Machine-learning estimates, not calculations

Crystal; Functional; Remark; Interfacial work of separation [J m-2]
V(110) on anatase-type TiO2(001); estimated r2SCAN+rVV10; this method failed a lab check: a work of adhesion's change between two substrates; 2.99
P-6m2 TaN(10-11) on P42/mnm MnF2(100); estimated r2SCAN+rVV10; this method failed a lab check: work of separation; 2.25
Pm-3m LuMg(111) on Fm-3m La(100); estimated r2SCAN+rVV10; -; 1.84
Ta2Se3(10-1) (P21/m)/HgCdO2(100) (C2/m); estimated r2SCAN+rVV10; this method failed a lab check: work of separation; 0.71
R-3c Zr3O(10-11) on P-3m1 Ti2O(01-11); estimated r2SCAN+rVV10; -; 2.76
CuPd(110) on Na2O(110); estimated r2SCAN+rVV10; this method failed a lab check: a work of adhesion's change between two substrates; 1.36
Ni(001) on N-terminated Ta2N(0001); estimated r2SCAN+rVV10; this method has passed no lab check, and failed one on pairs that react; 3.25
BaGeF6(11-20) (R-3m)/SrMg2Bi2(10-11) (P-3m1); estimated r2SCAN+rVV10; -; 0.45
Re(0001) (P63/mmc)/Mg2Sn(110) (Fm-3m); estimated r2SCAN+rVV10; this method failed a lab check: work of separation; 2.48
Pm-3m LaB6(111) on P-3m1 Ta2C(01-11); estimated r2SCAN+rVV10; -; 2.42
FeNi3(100) (Pm-3m)/Cs2TeCl6(100) (Fm-3m); estimated r2SCAN+rVV10; this method failed a lab check: work of separation; 0.43
P63/mcm Hf5Ge3(10-10) on Fd-3m CoAl2O4(110); estimated r2SCAN+rVV10; this method failed a lab check: work of separation; 2.89